Machine-learning estimates, not calculations

When tetragonal LuVO$_4$ (110) with a body-centered tetragonal In (110) overlayer is calculated with ML-estimated r2SCAN+rVV10 (remark: this method failed a lab check: work of separation), the ideal work of separation is 0.43 J/m^2.